These notes report only estimates from a machine-learned model of what the named methods would give, not calculations or measurements. Some random noise has been added.

Evaluating the relaxed work of separation for an interface holding O at an areal density of 13.0 nm^-2 between Pb(001) and YF₃(001) (remark: this method failed a lab check: a work of adhesion's change between two substrates) with estimated r2SCAN+rVV10 gives 0.8 J/m^2.
Next is a vacancy with one C on neighbouring lattice sites in diamond cubic silicon (Fd-3m, No. 227) with one vanadium atom in an interstitial position attached, where estimated HSE06 hybrid DFT puts the interstitial binding energy (relative to the existing neutral cluster and a distant neutral interstitial, positive if bound) at about 3.93 eV.
For an adsorbed W atom captured by the V_Mo defect in MoSe₂ monolayer (remark: all defects neutral), we find the estimated HSE06 hybrid DFT pair binding energy to be about 6.5 eV.
Property: binding energy (neutral pair from neutral constituents, positive means attraction); system: interstitial Ti next to interstitial vanadium in theta-Al2O3 (C2/m); estimated HSE06 hybrid DFT value: 2.2 eV.
The minimum segregation energy (interface minus semiconductor interior, at the most favourable site) for interstitial Ru located at the Ge(100)/a-Lu₂O₃ boundary (remark: an idealized interface; a learned potential made the glass), according to estimated r2SCAN meta-GGA, is -0.12 eV.
The estimated HSE06 hybrid DFT functional places the capture energy (drop in energy on adding one neutral interstitial to the neutral cluster) for a cluster of three Se substituted next to a vacancy in silicon with the vanadium interstitial attached at 1.1 eV.
